formula & functional & remark & result \\
\hline
double perovskite tricalcium tungstate (010)/rhombohedral alumina (11$\bar{2}$3) heterojunction & ML-r2SCAN+rVV10 with HSE06 band edges & - & VBO (Ca$_3$WO$_6$ relative to Al$_2$O$_3$) 0.2 eV \\
cubic sodium bromide (100)/KSmO$_2$ (10$\bar{1}$1) (R$\bar{3}$m) heterojunction, coincidence cell 3 & ML-r2SCAN+rVV10 with HSE06 band edges & 4f levels left out & VBO (NaBr relative to KSmO$_2$) -1.0 eV \\
stannite Cu$_2$CdGeTe$_4$ (110)/orthorhombic potassium niobate (010) heterojunction & ML-r2SCAN+rVV10 with HSE06 band edges & - & VBO (Cu$_2$CdGeTe$_4$ relative to KNbO$_3$) 2.9 eV \\
P-3m1 Li2CeP2(0001) on I-42d CuGaSe2(101), fit 2 & ML-r2SCAN+rVV10 with HSE06 band edges & - & VBO (Li$_2$CeP$_2$ relative to CuGaSe$_2$) 0.0 eV \\
hexagonal molybdenum disulfide (0001)/rhombohedral boron subarsenide (10$\bar{1}$1) heterojunction, coincidence cell 3 & ML-r2SCAN+rVV10 with HSE06 band edges & - & VBO (MoS$_2$ relative to B$_6$As) 1.7 eV \\
cubic rubidium calcium fluoride (100)/hexagonal zinc oxide (0001)A heterojunction & ML-r2SCAN+rVV10 with HSE06 band edges & - & VBO (RbCaF$_3$ relative to ZnO) -3.2 eV \\
PbFCl-type neodymium oxychloride (001)/zinc-blende zinc telluride (110) heterojunction & ML-r2SCAN+rVV10 with HSE06 band edges & 4f levels left out & VBO (NdOCl relative to ZnTe) -2.6 eV \\
β-Mg$_2$V$_2$O$_7$ (001)/rock-salt magnesium oxide (100) heterojunction & ML-r2SCAN+rVV10 with HSE06 band edges & - & VBO (Mg$_2$V$_2$O$_7$ relative to MgO) -1.1 eV \\
tetragonal thulium oxyiodide (001)/cubic zinc gallate (100) heterojunction, coincidence cell 2 & ML-r2SCAN+rVV10 with HSE06 band edges & 4f levels left out & VBO (TmOI relative to ZnGa$_2$O$_4$) 2.2 eV \\
rhombohedral gallium fluoride (10$\bar{1}$4)/cubic strontium titanate (100) heterojunction & ML-r2SCAN+rVV10 with HSE06 band edges & - & VBO (GaF$_3$ relative to SrTiO$_3$) -3.7 eV \\
rhombohedral RbHoS$_2$ (10$\bar{1}$4)/c-BN (110) heterojunction & ML-r2SCAN+rVV10 with HSE06 band edges & 4f levels left out & VBO (RbHoS$_2$ relative to BN) 1.4 eV \\
P21/c Sr2B2O5(001) on R-3m Ba3Nb2O8(01-12) & ML-r2SCAN+rVV10 with HSE06 band edges & - & VBO (Sr$_2$B$_2$O$_5$ relative to Ba$_3$Nb$_2$O$_8$) 0.4 eV \\
P21/c XeF4(11-1) on F-43m InP(110) & ML-r2SCAN+rVV10 with HSE06 band edges & - & VBO (XeF$_4$ relative to InP) -1.9 eV \\
F-43m InAs(110) on F-43m GaAs(110) & ML-r2SCAN+rVV10 with HSE06 band edges & - & VBO (InAs relative to GaAs) -0.1 eV \\
defect chalcopyrite zinc aluminum selenide (100)/orthorhombic CsS (101) heterojunction, coincidence cell 2 & ML-r2SCAN+rVV10 with HSE06 band edges & - & VBO (ZnAl$_2$Se$_4$ relative to CsS) -2.5 eV \\
Fm-3m LiF(100) on F-43m ScP(110) & ML-r2SCAN+rVV10 with HSE06 band edges & - & VBO (LiF relative to ScP) -5.5 eV \\
trigonal germanium dioxide (10$\bar{1}$0)/cubic Ca$_3$BiN (110) heterojunction, coincidence cell 2 & ML-r2SCAN+rVV10 with HSE06 band edges & - & VBO (GeO$_2$ relative to Ca$_3$BiN) -4.6 eV \\
P63/mmc K3Sb(10-11) on P63/mmc Al5C3N(0001), fit 2 & ML-r2SCAN+rVV10 with HSE06 band edges & - & VBO (K$_3$Sb relative to Al$_5$C$_3$N) 1.4 eV \\
trigonal zirconium diselenide (0001)/cubic xenon (111) heterojunction & ML-r2SCAN+rVV10 with HSE06 band edges & - & VBO (ZrSe$_2$ relative to Xe) 2.1 eV \\
cubic strontium oxide (100)/cubic indium phosphide (100) heterojunction, coincidence cell 4 & ML-r2SCAN+rVV10 with HSE06 band edges & - & VBO (SrO relative to InP) -1.9 eV \\
rhombohedral Ca$_2$PI (10$\bar{1}$4)/pyrochlore calcium pyroniobate (110) heterojunction & ML-r2SCAN+rVV10 with HSE06 band edges & - & VBO (Ca$_2$PI relative to Ca$_2$Nb$_2$O$_7$) 2.1 eV \\
trigonal silicon nitride (10$\bar{1}$0)/zinc-blende zinc telluride (100) heterojunction, coincidence cell 2 & ML-r2SCAN+rVV10 with HSE06 band edges & - & VBO (Si$_3$N$_4$ relative to ZnTe) -1.7 eV \\
α-Li$_3$N (11$\bar{2}$0)/cubic aluminum phosphide (110) heterojunction & ML-r2SCAN+rVV10 with HSE06 band edges & - & VBO (Li$_3$N relative to AlP) 0.2 eV \\
pyrite-type platinum diarsenide (100)/cubic gallium antimonide (100) heterojunction & ML-r2SCAN+rVV10 with HSE06 band edges & - & VBO (PtAs$_2$ relative to GaSb) -0.3 eV \\